{"formula": "beryllium tin selenide (Be2SnSe4)", "sg": "I-4", "case": "Se_Sn, in the growth that favours it most", "xc": "ML-r2SCAN+rVV10 with HSE06 band edges", "remark": "further charges may be stable", "energy of defect formation with the Fermi level at the gap centre [eV]": 1.6}
{"formula": "lead aluminum oxide (PbAl2O4)", "sg": "Ama2", "case": "N_O", "xc": "an ML model of the study of a defect (r2SCAN, against HSE06's band edges)", "remark": "further charges may be stable", "defect formation energy for a midgap Fermi level, minimized over the allowed atomic chemical potentials [eV]": 3.1}
{"formula": "ordered In0.25Al0.75Sb", "sg": "P-43m", "case": "Co_Al", "xc": "an ML model of the study of a defect (r2SCAN+rVV10, against HSE06's band edges)", "remark": "further charges may be stable", "defect formation energy for a midgap Fermi level, minimized over the allowed atomic chemical potentials [eV]": 1.5}
{"formula": "Ca2NF", "sg": "Fd-3m", "case": "Gd_Ca, in the growth that favours it most", "xc": "ML-r2SCAN with HSE06 band edges", "remark": "further charges may be stable", "energy of defect formation with the Fermi level at the gap centre [eV]": -0.5}
{"formula": "ErCo(CN)6", "sg": "P63/mmc", "case": "N_i, in the growth that favours it most", "xc": "ML-r2SCAN with HSE06 band edges", "remark": "further charges may be stable", "energy of defect formation with the Fermi level at the gap centre [eV]": 3.7}
{"formula": "Ca2ZnSb2", "sg": "Pnma", "case": "Al on Sb's site, in the growth that favours it most", "xc": "ML-r2SCAN+rVV10 with HSE06 band edges", "remark": "further charges may be stable", "energy of defect formation with the Fermi level at the gap centre [eV]": 1.7}
{"formula": "calcium indium phosphide (CaIn2P2)", "sg": "P63/mmc", "case": "Ge_P, in the growth that favours it most", "xc": "ML-r2SCAN with HSE06 band edges", "remark": "further charges may be stable", "energy of defect formation with the Fermi level at the gap centre [eV]": -0.1}
{"formula": "Cu2SiSe3", "sg": "Cc", "case": "Sn_Cu, in the growth that favours it most", "xc": "ML-r2SCAN with HSE06 band edges", "remark": "further charges may be stable", "energy of defect formation with the Fermi level at the gap centre [eV]": 2.2}
{"formula": "mercury zinc tin phosphide (HgZnSn2P4)", "sg": "I-4", "case": "v_P, in the growth that favours it most", "xc": "ML-r2SCAN with HSE06 band edges", "remark": "further charges may be stable", "energy of defect formation with the Fermi level at the gap centre [eV]": 1.4}
{"formula": "barium tin sulfide (BaSnS3)", "sg": "Pnma", "case": "Ag_Ba", "xc": "an ML model of the study of a defect (r2SCAN, against HSE06's band edges, with one trapped carrier's self-interaction removed)", "remark": "further charges may be stable", "defect formation energy for a midgap Fermi level, minimized over the allowed atomic chemical potentials [eV]": 1.0}
{"formula": "ZnGa2ZrN4", "sg": "Pc", "case": "Zn on Zr's site", "xc": "an ML model of the study of a defect (r2SCAN, against HSE06's band edges)", "remark": "further charges may be stable", "defect formation energy for a midgap Fermi level, minimized over the allowed atomic chemical potentials [eV]": 2.0}
{"formula": "C17H15BrO2", "sg": "P21", "case": "H_i, in the growth that favours it most", "xc": "ML-r2SCAN with HSE06 band edges", "remark": "further charges may be stable", "energy of defect formation with the Fermi level at the gap centre [eV]": 1.4}
{"formula": "P2Se3", "sg": "Pnma", "case": "Sb on Se's site, in the growth that favours it most", "xc": "ML-r2SCAN+rVV10 with HSE06 band edges", "remark": "further charges may be stable", "energy of defect formation with the Fermi level at the gap centre [eV]": 1.1}
{"formula": "Na2Ra3HgAs2S2", "sg": "P-3m1", "case": "O_As", "xc": "an ML model of the study of a defect (r2SCAN, against HSE06's band edges)", "remark": "further charges may be stable", "defect formation energy for a midgap Fermi level, minimized over the allowed atomic chemical potentials [eV]": 1.7}
{"formula": "yttrium rhodium oxide (YRh3O6)", "sg": "P212121", "case": "Sr_Y", "xc": "an ML model of the study of a defect (r2SCAN, against HSE06's band edges, with one trapped carrier's self-interaction removed)", "remark": "further charges may be stable", "defect formation energy for a midgap Fermi level, minimized over the allowed atomic chemical potentials [eV]": 0.0}
{"formula": "chalcopyrite ZnSnSb2", "case": "v_Sb, in the growth that favours it most", "xc": "ML-r2SCAN+rVV10 with HSE06 band edges", "remark": "further charges may be stable", "energy of defect formation with the Fermi level at the gap centre [eV]": 1.4}